At the ML-r²SCAN+rVV10 with HSE06 band edges level, TiN(001) on TeO2(101) (paratellurite structure) shows an electron barrier height of 1.3 eV.
According to ML-r²SCAN+rVV10 with HSE06 band edges, a tin(100) coating on scandium phosphate (100) (zircon structure) has an electron barrier height of 2.0 eV.
According to ML-r²SCAN+rVV10 with HSE06 band edges, a CuZn(110) coating on zirconium silicate (101) (zircon structure) has an electron barrier height of 2.7 eV.
At the ML-r²SCAN+rVV10 with HSE06 band edges level, a lead(111) coating on silicon nitride (0001) (β-silicon nitride structure) shows an electron barrier height of 3.7 eV.
At the ML-r²SCAN+rVV10 with HSE06 band edges level, Pt3Sn(111) on HfGeO4(001) (scheelite structure) shows an electron barrier height of 2.1 eV.
At the ML-r²SCAN+rVV10 with HSE06 band edges level, a gallium(010) coating on alumina(100) (β-gallia structure) shows an electron barrier height of 3.3 eV.
At the ML-r²SCAN+rVV10 with HSE06 band edges level, an iron(110) coating on SnO2-terminated barium stannate (001) (cubic perovskite structure) shows an electron barrier height of -0.4 eV.
According to ML-r²SCAN+rVV10 with HSE06 band edges, a palladium(111) coating on tin monoxide (001) (litharge structure) has an electron barrier height of -0.1 eV.
At the ML-r²SCAN+rVV10 with HSE06 band edges level, an iron(110) coating on magnesium orthosilicate (100) (olivine structure) shows an electron barrier height of 3.1 eV.
According to ML-r²SCAN+rVV10 with HSE06 band edges, an antimony(0001) coating on vanadium pentoxide (001) (shcherbinaite structure) has an electron barrier height of 0.5 eV.
At the ML-r²SCAN+rVV10 with HSE06 band edges level, Ti(0001) on Si2N2O(010) (sinoite structure) shows an electron barrier height of 3.4 eV.
At the ML-r²SCAN+rVV10 with HSE06 band edges level, a cobalt aluminide (110) coating on yttrium orthoaluminate (100) (orthorhombic perovskite structure) shows an electron barrier height of 3.2 eV.